* amorphous 85.2TeO2–9.3Nb2O5–5.5SiO2 (mol%): ML-r2SCAN+rVV10 (remark: a learned potential made the glass) formation energy -1.51 eV/atom
* magnesium molybdate (space group I41/a, tetragonal), O vacancy diffusion, ion charge: -2, path: the easiest: ML-r2SCAN on a learned potential's paths activation energy for migration 0.66 eV
* amorphous Hf46Y34Si20 oxide: ML-DFT (r2SCAN) (remark: a learned potential made the glass) static dielectric constant 15.6
* monolayer SnS2 on Mg(0001): ML-r2SCAN+rVV10 with HSE06 band edges (remark: this method failed a lab check) n-type barrier height 0.50 eV
* film of ZrAl3 on ZnO(000-1): ML-r2SCAN with HSE06 band edges (remark: this method failed a lab check) n-type barrier height -0.09 eV
* Sr3Si2As4 (space group C2/c, monoclinic), Pt-on-As substitution (Pt_As): ML-r2SCAN+rVV10 with HSE06 band edges (remark: further charges may be stable) (0/-) level relative to the valence band maximum 0.90 eV
* Na5SnAs3 (space group P21/c, monoclinic), (010) facet, from the bulk band edges: ML-hybrid DFT (HSE06) ionization potential (IP) 3.49 eV
* CaMgTiO4 (space group Pnma, orthorhombic), (110) facet, from the bulk band edges: ML-hybrid DFT (HSE06) ionization potential (IP) 7.73 eV